Estimated by a model fitted to DFT

{"formula": "cubic LiBr(110)/SiC(110) [F-43m] stack", "xc": "ML-estimated r2SCAN+rVV10", "work of separation W_sep [J m-2]": 0.7}
{"formula": "hexagonal YSi2(10-10)/monoclinic HfTe3(001) stack", "xc": "ML-estimated r2SCAN+rVV10", "work of separation W_sep [J m-2]": 0.5}
{"formula": "tetragonal AgAlTe2(101)/trigonal BiPO4(10-10) stack", "xc": "ML-estimated r2SCAN+rVV10", "work of separation W_sep [J m-2]": 0.8}
{"formula": "orthorhombic CdP2(100)/cubic KTaO3(110) stack", "xc": "ML-estimated r2SCAN+rVV10", "work of separation W_sep [J m-2]": 0.9}